Zr(NO$_4$)F (#15) by ML-r²SCAN -> electron Fröhlich coupling constant 6.6
In$_2$Si$_4$CN$_6$ (#14) by ML-r²SCAN -> electron Fröhlich coupling constant 0.98
Rb8Ti9Si3B8O40 (Pmn21) by ML-r²SCAN -> electron Fröhlich coupling constant 7.8
Zn$_2$(AsO$_4$)(OH) (#2) by ML-r²SCAN -> electron Fröhlich coupling constant 1.86
Mg$_2$SnAs$_2$Se (#166) by ML-r2SCAN+rVV10 and r2SCAN -> electron Fröhlich coupling constant 0.51
Rb$_2$Zn$_3$Te$_4$ (#72) by ML-r²SCAN -> electron Fröhlich coupling constant 1.38
Sr$_4$Bi$_6$O$_{19}$ (#197) by ML-r²SCAN -> electron Fröhlich coupling constant 1.69
Y3GaS6 (Cmc21) by ML-r²SCAN -> electron Fröhlich coupling constant 1.67
cesium hexafluoroarsenate (#148) by ML-r²SCAN -> electron Fröhlich coupling constant 6.7
MgCdGe3O8 (I41/acd) by ML-r²SCAN -> electron Fröhlich coupling constant 1.56
Bi$_2$MgPdO$_6$ (#146) by ML-r²SCAN -> electron Fröhlich coupling constant 1.58
CdGeI4 (C2/m) by ML-r2SCAN+rVV10 and r2SCAN -> electron Fröhlich coupling constant 2.05